A machine-learned model estimated all of the following values to approximate the stated functional; they are not calculations or measurements. Some random noise has been added.

The segregation energy (dopant energy at the best interface site minus that inside the semiconductor) that ML-r2SCAN assigns to the Zr3Cu4Si2/Si(110) interface with Au at an interstitial site (remark: an idealized interface) is -2.5 eV.
At the ML-r2SCAN level, the interface segregation energy (referenced to the dopant inside the semiconductor, negative if the best interface site attracts it) for Se substituting for Si at the interface of ErBi on Si(111) (remark: an idealized interface) is about -2.7 eV.
What does ML-r2SCAN give for the segregation energy per dopant atom of one Zr atom in an interstitial position located at the Si(001)/Ta2Co boundary (remark: an idealized interface)? -2.42 eV.
Note on CdTe (F-43m) with interstitial Al sitting right next to one Ti atom in an interstitial position: binding energy (cost of moving the two defects far apart, all species neutral) with ML-HSE06 is 1.6 eV.
Next is the Ti(0001)-on-BaO-ended cubic perovskite-type BaZrO3(001) interface carrying 0.62 ML of Cl (remark: not checked against measurements), where ML-r2SCAN puts the relaxed work of separation (impurity left on the energetically preferred surface) at 0.5 J/m².
At the ML-r2SCAN level, the best-site segregation energy for Zr at an interstitial site sitting between the Au (fcc) film and the Si(111) surface (remark: an idealized interface) is about -3.04 eV.
Within the ML-HSE06 approximation, the incremental interstitial binding energy for a dopant-vacancy complex of composition MgV in germanium after capturing a single W interstitial (remark: all defects neutral) takes the value 2.8 eV.
The ML-r2SCAN+rVV10 value of the work of adhesion (energy per area to part the interface into relaxed surfaces, leaving the impurity where the energy is lower) for Sn(100)/α-MoB-type WB(110) with an amount of Cl equivalent to 1.25 ML between film and substrate (remark: this method has passed no lab check, and failed one on pairs that react) is 1.4 J/m2.
With ML-HSE06, the binding energy (energy released when two neutral defects form a neutral pair) for a defect pair in SiGe with N substituting for Si next to a single Al atom replacing Si is 1.86 eV.
Applied to one Zn atom in an interstitial position trapped by a vacant site bordered by two Bi in substitutional positions in silicon (remark: all defects neutral), ML-HSE06 gives the interstitial trapping energy as 3.9 eV.
The ML-r2SCAN+rVV10 data give the relaxed film-substrate work of separation for the Ce(001)/Ta2C(01-11) (anti-CdI2 structure) stack with 8.6 H atoms per square nanometre between the layers (remark: this method has passed no lab check, and failed one on pairs that react) as about 2.9 J/m2.
